# Predictions of a model fitted to DFT for materials that may not exist (not simulated directly)

Al1 N4 Y3 (P-43m)
functional: ML-DFT (r2SCAN)
estimated bandgap energy: 1.6 eV

Ge21Si12Te30S37 glass
functional: an ML model of a learned potential
density ρ: 3.6 g/cm3

Si0.33La0.32Mg0.31Ti0.04O1.057N0.316 glass
functional: ML-DFT (r2SCAN)
remark: a learned potential made the glass
estimated bandgap energy with band tails included: 2.9 eV

Cd1 Li1 Na1 Te2 (Cmc21)
functional: ML-r2SCAN+rVV10
E_form: -0.9 eV atom⁻¹

Ca1 Ga1 O3 Sc1 Sn1 Sr1 (P4/nmm), (103)-oriented surface
functional: ML-DFT (r2SCAN)
γ_surf: 0.8 J m-2

interface of AlGaAs (Al content 81.25%) with In0.125Al0.875As0.375P0.625 on GaAs(001)
functional: ML-HSE06 + spin-orbit coupling
remark: this method failed a lab check
conduction band offset ΔEc (positive if lower in Al0.8125Ga0.1875As): -0.3 eV

interface of KNbO3 with K0.5Ag0.5NbO3 on SrZr0.25Ti0.75O3(001)
functional: an ML model of a dielectric-dependent hybrid + spin-orbit coupling
remark: this method failed a lab check
conduction band offset ΔEc (positive if lower in KNbO3): 0.1 eV

Ima2 Sr2In2O5(100)/P4/nmm CaHBr(001) interface
functional: ML-r2SCAN+rVV10 with HSE06 band edges
valence band offset ΔEv (positive if lower in CaHBr): 1.8 eV